Properties predicted by machine learning for possibly hypothetical materials.

| Crystal | Method | Unrelaxed work of separation [J/m²] |
|---|---|---|
| VTe2/1L-HfSe2 junction | ML-r²SCAN+rVV10 | 0.27 |
| Ti(0001)/1L-BiOCl junction | ML-r²SCAN+rVV10 | 5.40 |
| PdBi2/1L-MoSi2N4 junction | ML-r²SCAN+rVV10 | 0.31 |
| Re(10-10)/1L-GaSe junction | ML-r²SCAN+rVV10 | 2.01 |
| monolayer ZrSe2 on Au(100) | ML-r²SCAN+rVV10 | 0.75 |
| monolayer phosphorene on NbS2 | ML-r²SCAN+rVV10 | 0.36 |
| Re(0001)/1L-BiOI junction | ML-r²SCAN+rVV10 | 0.72 |
| Ni(111)/1L-MoSSe (Se side down) junction | ML-r²SCAN+rVV10 | 1.20 |